Machine-learning estimates, not calculations

Calculations on cubic YPt3(100) on a chalcopyrite CaGeN2(100) substrate with estimated r2SCAN+rVV10 (remark: this method failed a lab check: work of separation) yield a work of separation (WoS) of 2.74 J/m^2.

With estimated r2SCAN+rVV10, we obtain for cubic Sr3SnO(100) on an orthorhombic antiperovskite Ba3GeO(010) substrate (remark: this method failed a lab check: work of separation) a work of separation (WoS) of 0.99 J/m^2.

With estimated r2SCAN+rVV10, we obtain for tetragonal PrOBr(001) on a spinel Co3O4(100) substrate a work of separation (WoS) of 1.26 J/m^2.

Calculations on Pm-3m YbHg(111) on Pm-3m RbCaF3(110) with estimated r2SCAN+rVV10 (remark: this method failed a lab check: work of separation) yield a work of separation (WoS) of 0.93 J/m^2.

With estimated r2SCAN+rVV10, we obtain for P42/mnm RuO2(101) on P-6m2 NbN(10-10) a work of separation (WoS) of 1.14 J/m^2.

Calculations on Pnma Ni2Si(001) on Fd-3m Bi2Ir2O7(110) with estimated r2SCAN+rVV10 yield a work of separation (WoS) of 3.3 J/m^2.

Calculations on cubic LaAlO3(110) on a rhombohedral NaLuS2(10-14) substrate with estimated r2SCAN+rVV10 yield a work of separation (WoS) of 1.12 J/m^2.

With estimated r2SCAN+rVV10, we obtain for ε-ZnO2H2(001) on a monoclinic ZnSiO3(110) substrate a work of separation (WoS) of 1.24 J/m^2.

Calculations on hexagonal Hf(10-10) on a rhombohedral Ga2O3(10-11) substrate with estimated r2SCAN+rVV10 (remark: this method failed a lab check: work of separation) yield a work of separation (WoS) of 3.98 J/m^2.

With estimated r2SCAN+rVV10, we obtain for tetragonal MnF2(100) on a SiO2(001) [P4_12_12] substrate a work of separation (WoS) of 1.55 J/m^2.

With estimated r2SCAN+rVV10, we obtain for Fd-3m LaRh2(100) on I4/mcm Ta2Ni(211) a work of separation (WoS) of 4.27 J/m^2.

With estimated r2SCAN+rVV10, we obtain for fcc Cu(100) on a hexagonal YCu5(10-10) substrate a work of separation (WoS) of 2.88 J/m^2.

With estimated r2SCAN+rVV10, we obtain for cubic ScSb(100) on a bcc Cs(100) substrate a work of separation (WoS) of 0.7 J/m^2.

Calculations on cubic LaPt2(100) on a fcc Cu(110) substrate with estimated r2SCAN+rVV10 yield a work of separation (WoS) of 2.73 J/m^2.

Calculations on bcc Ta(100) on a rhombohedral HgIn(01-12) substrate with estimated r2SCAN+rVV10 yield a work of separation (WoS) of 2.62 J/m^2.

With estimated r2SCAN+rVV10, we obtain for monoclinic Pt5Se4(001) on an orthorhombic KAuO2(011) substrate (remark: this method failed a lab check: work of separation) a work of separation (WoS) of 0.72 J/m^2.

With estimated r2SCAN+rVV10, we obtain for C2/m Pt3Si(10-1) on C2/m Hf2Te(001) a work of separation (WoS) of 2.12 J/m^2.

Calculations on F-43m GaAs(100) on P-42m AgIn5Se8(001) with estimated r2SCAN+rVV10 yield a work of separation (WoS) of 1 J/m^2.

Calculations on cubic InAs(100) on an orthorhombic Ba3P4(100) substrate with estimated r2SCAN+rVV10 yield a work of separation (WoS) of 1.5 J/m^2.

With estimated r2SCAN+rVV10, we obtain for hexagonal MoC(10-10) on a δ-NbN(100) substrate a work of separation (WoS) of 3.98 J/m^2.

With estimated r2SCAN+rVV10, we obtain for P63/mmc PtSb(10-11) on F-43m GaSb(110) (remark: this method failed a lab check: work of separation) a work of separation (WoS) of 1.39 J/m^2.

Calculations on monoclinic TaSb2(20-1) on a hexagonal Tm(0001) substrate with estimated r2SCAN+rVV10 yield a work of separation (WoS) of 2.68 J/m^2.

With estimated r2SCAN+rVV10, we obtain for orthorhombic SrSnO3(001) on a tetragonal Ga2AsP(100) [zincblende (110)] substrate a work of separation (WoS) of 1.48 J/m^2.

With estimated r2SCAN+rVV10, we obtain for P3121 AlPO4(10-10) on Cmc21 Si2N2O(110) a work of separation (WoS) of 1.61 J/m^2.